Estimated by a model fitted to DFT

surrogate r²SCAN+rVV10 gives Bi2O2Se(103)/CaIn2P2(10-10) a W_sep of 0.7 J/m^2. surrogate r²SCAN+rVV10 gives MoP(10-10)/BeSiN2(010) (remark: this method failed a lab check: work of separation) a W_sep of 1.1 J/m^2. surrogate r²SCAN+rVV10 predicts that BaAl2O4(0001)/MgAl2C2(0001) has a W_sep of 1.7 J/m^2. surrogate r²SCAN+rVV10 predicts that Fd-3m HfMo2(100) on C2/c Cu6Sn5(001) has a W_sep of 3.6 J/m^2. surrogate r²SCAN+rVV10 predicts that Cmcm Fe3Al2Si4(001) on C2/m TaSb2(001) has a W_sep of 3.4 J/m^2. surrogate r²SCAN+rVV10 predicts that HfMo2(100)/Mg(0001) has a W_sep of 2.7 J/m^2. surrogate r²SCAN+rVV10 gives Pd(110)/YSF(10-10) (remark: this method failed a lab check: work of separation) a W_sep of 1.6 J/m^2. surrogate r²SCAN+rVV10 gives Fd-3m MgCu2(100) on P-3m1 SrMg2N2(10-11) (remark: this method failed a lab check: work of separation) a W_sep of 1.3 J/m^2. surrogate r²SCAN+rVV10 gives Ti5Se4(100)/Cu15Si4(110) a W_sep of 1.4 J/m^2. surrogate r²SCAN+rVV10 predicts that Nb3Au(110)/Cu2ZnGeS4(110) (remark: this method failed a lab check: work of separation) has a W_sep of 2.8 J/m^2. surrogate r²SCAN+rVV10 gives Ti(0001)/RbLaSe2(0001) (remark: this method failed a lab check: work of separation) a W_sep of 0.3 J/m^2. surrogate r²SCAN+rVV10 gives Sc(0001) on layered boron nitride-type BN(0001) (remark: this method failed its lab check) a W_sep of 0.4 J/m^2. surrogate r²SCAN+rVV10 predicts that TiAl(101) on SrVO3(110) (remark: this method has passed no lab check, and failed one on pairs that react) has a W_sep of 2.3 J/m^2. surrogate r²SCAN+rVV10 gives VH2(111)/PdCu3(110) a W_sep of 2.6 J/m^2. surrogate r²SCAN+rVV10 gives I4/mmm Sr2TiO4(001) on F-43m GaP(100) a W_sep of 1.3 J/m^2. surrogate r²SCAN+rVV10 predicts that BaGeF6(11-20)/Cu2ZnSiS4(010) has a W_sep of 0.3 J/m^2. surrogate r²SCAN+rVV10 gives Pnma SrCO3(001) on P63/mmc Sc2O2S(0001) a W_sep of 0.5 J/m^2. surrogate r²SCAN+rVV10 predicts that R-3m Sb(0001) on P-3m1 Nd2O3(0001) (remark: this method failed a lab check: work of separation) has a W_sep of 0.3 J/m^2. surrogate r²SCAN+rVV10 gives HfH2(101)/CuGaS2(110) (remark: this method failed a lab check: work of separation) a W_sep of 1.5 J/m^2. surrogate r²SCAN+rVV10 gives Mo2B(101)/Ni3N(10-11) a W_sep of 5.6 J/m^2. surrogate r²SCAN+rVV10 gives MnGa(001)/HgCdTe2(100) [zincblende (110)] (remark: this method failed a lab check: work of separation) a W_sep of 1.7 J/m^2. surrogate r²SCAN+rVV10 predicts that P6422 TaSi2(10-11) on P63/mmc Hf(10-10) has a W_sep of 4.2 J/m^2. surrogate r²SCAN+rVV10 gives InP(110)/K2Te(111) a W_sep of 0.2 J/m^2. surrogate r²SCAN+rVV10 gives Nb5N6(10-12)/Cu(110) a W_sep of 2.5 J/m^2.